Output of a DFT surrogate for possibly hypothetical materials (not simulated directly):

According to ML-r2SCAN+rVV10 with HSE06 band edges, a film of orthorhombic SrBi$_2$Ta$_2$O$_9$(100) on orthorhombic MoO$_3$(100) has a VBM of SrBi$_2$Ta$_2$O$_9$ relative to MoO$_3$ of 1.38 eV. According to ML-r2SCAN with HSE06's shift, amorphous SiAlBNbO$_x$N$_y$ (Si:Al:B:Nb = 50:25:17:8, O:N = 52:48) (remark: a learned potential made the glass; this method failed a lab check) has an estimated Tauc gap of 3.76 eV. At the ML-r2SCAN+rVV10 with HSE06 band edges level, the fcc Al(110)/tetragonal Bi$_2$O$_2$Te(103) interface (remark: this method failed a lab check) shows a Φ$_{Bn}$ of -0.52 eV. According to ML-DFT-r2SCAN, the (011) facet of CuZn$_2$In (Pmm2) has a surface energy γ of 0.68 J/m². According to ML-DFT-r2SCAN, BaZn(CO$_3$)F$_2$ (Cmc2$_1$) (at 300 K) has a lattice thermal conductivity without isotope scattering of 1.44 W/m·K. According to ML-r2SCAN+U, the (100) surface of MnSn2CO8 (Cmmm) (from the bulk band edges) has an IP of 7.65 eV. At the ML-DFT-r2SCAN level, Ba/In site exchange in Ba$_3$IrIn$_3$ (C2/m) (charge: 0) shows a formation energy of a pair of neighbouring anti-site defects of 1.34 eV. According to ML-DFT-HSE06, the (101) surface of CuBe2InSe4 (I-42m) (from the bulk band edges) has an IP of 5.81 eV.